In addition, the ML-estimated highest zone-centre phonon frequency of SrLaScO4 is 18.0 THz. In addition, the ML-estimated highest zone-centre phonon frequency of Rb2CaSi2O6 is 30.6 THz. In addition, the ML-estimated highest zone-centre phonon frequency of Ca3TeS6 is 11.6 THz. In addition, the ML-estimated highest zone-centre phonon frequency of BaSc2Ni0.95B0.05O5 is 24.9 THz. In addition, the ML-estimated highest zone-centre phonon frequency of TmS0.4Te1.6C2 is 46.0 THz.